Crystal  Space group  System  Functional  Remark  Result
niobium(110)/cobalt disilicide (111) (fluorite type)  -  -  ML-r²SCAN+rVV10  this method failed a lab check  interfacial work of separation 4.4 J m⁻²
hexagonal Ca₄Cu₃Ni₉O₂₄  No. 174  -  ML-DFT-r2SCAN  -  modulus of rigidity 54 GPa
hexagonal WTiS₄  No. 187  -  ML-r²SCAN+rVV10  -  hole effective mass m_p* 0.8 m_0
monoclinic BaMn₂F₈  No. 8  (111) surface plane, from the bulk band edges  ML-DFT-r2SCAN  -  E_vac − E_VBM 7.5 eV
gallium nitride (0001) with a cobalt overlayer  -  -  ML-DFT-r2SCAN  -  interfacial energy 2.8 J m⁻²
orthorhombic Sr₃Ga₅Sb₃O₁₅  No. 25  -  ML-r²SCAN+rVV10  -  bulk modulus B_0 71 GPa
amorphous SiO₂/HfO₂ interface modified by an oxide layer of 75 at.% Ho and 25 at.% B on a cation basis  -  -  ML-DFT-r2SCAN  a learned potential made the glass; this method failed a lab check; the HfO2 is largely crystalline  shift in threshold voltage -0.28 V
aluminum phosphide (110) with a triiron silicide overlayer  -  -  ML-DFT-r2SCAN  -  interfacial energy 2.2 J m⁻²